{"compound": "non-crystalline TaScS (atomic ratio Ta:Sc:S = 63:14:23)", "method": "ML-DFT (r2SCAN)", "remark": "a learned potential made the glass", "static relative permittivity": 18.6}